This document contains no calculations or measurements, only machine-learned estimates of what each named method would give. Some random noise has been added.

If ML-estimated DFT (r2SCAN) is used for interstitial sodium at the interface that SiGe(100) forms with V3Si (A15) (remark: an idealized interface), the resulting interface segregation energy is -0.79 eV.
[ML-estimated hybrid DFT (HSE06)] The total binding energy (fully separated minus clustered, neutral charge states throughout) for the vacancy-centred In2CV cluster in Si-I is about 4.19 eV.
Here the work of adhesion (energy per area to part the interface into relaxed surfaces, leaving the impurity where the energy is lower) for In(101) bonded to Ta-terminated Ta2N(0001) with 1.08 ML of chlorine in between (remark: this method has passed no lab check, and failed one on pairs that react) is given by ML-estimated r2SCAN+rVV10 as about 0.4 J m-2.
Modelling Sr on N's site next to interstitial Co in Si2N2O (Cmc21) with ML-estimated hybrid DFT (HSE06), one finds that the complex binding energy for neutral defects (isolated defects minus complex) is 5.8 eV.
The ML-estimated DFT (r2SCAN) energy of segregation (dopant at the optimal interface site minus dopant in the semiconductor) for one aluminum atom in an interstitial position at an interface site in the TiGe2 (C54)/Ge(111) stack (remark: an idealized interface) is -2.35 eV.
[ML-estimated DFT (r2SCAN)] The relaxed separation work for Ag(111) in contact with TaN-terminated Ta2N(11-21) across an interface containing 0.40 ML of hydrogen (remark: not checked against measurements) is about 1.6 J m-2.
For the Cu_i defect where Ru meets Si(110) (remark: an idealized interface), the ML-estimated DFT (r2SCAN) best-site segregation energy (interface minus semiconductor interior) is -1.92 eV.
Q: What is the ML-estimated hybrid DFT (HSE06) pairing energy for neutral pair from neutral constituents (positive if bound) for the Sb–Sn complex (Sb_O–Sn_Sc) in C-type scandia? A: 3.0 eV.
The ML-estimated r2SCAN+rVV10 data give the interfacial work of separation (both surfaces relaxed, impurity retained by the one that binds it more strongly) for a film of NiAl(110) on B-terminated ZrB2(0001) with hydrogen at a dose of 1.4e15 cm^-2 at the interface (remark: this method has passed no lab check, and failed one on pairs that react) as 1.0 J m-2.
Going by ML-estimated hybrid DFT (HSE06), the complex binding energy (energy released on pairing) for neutral defects for Bi on O's site next to Cl on O's site in α-Al2O3 (R-3c) should be 3.6 eV.
